tetragonal Ni$_3$Rh$_2$F$_{12}$ (P$\bar{4}$2$_1$m)
functional: ML-HSE
predicted band gap: 3.35 eV

melt-quenched amorphous Sb$_{28}$Sn$_{17}$Te$_{55}$
functional: ML-r²SCAN+rVV10
remark: a learned potential made the glass
E$_{form}$: -0.04 eV per atom

NaIrPbH6 (F-43m)
functional: ML-r²SCAN
high-frequency dielectric constant ε$_∞$ (r2SCAN): 5.39

TiTe$_2$(0001)/BaSnO$_3$(100)
functional: ML-r²SCAN+rVV10
remark: this method failed a lab check
work of separation W$_{sep}$: 0.48 J/m^2

melt-quenched amorphous Ge$_{37}$Sb$_{17}$Se$_{35}$Te$_{11}$
functional: ML-r²SCAN+rVV10
remark: a learned potential made the glass
Young's modulus: 28.6 GPa

melt-quenched amorphous 85.7TeO$_2$–14.3Y$_2$O$_3$ (mol%)
functional: ML-HSE
remark: a learned potential made the glass
predicted E$_g$ including tail states: 3.62 eV

SnHfTe4 (041) (No. 36)
functional: ML-r²SCAN+D4
surface formation energy: 0.22 J/m^2

graphite/MoSi$_2$N$_4$ monolayer contact
functional: ML-r²SCAN+rVV10
unrelaxed work of adhesion: 0.35 J/m^2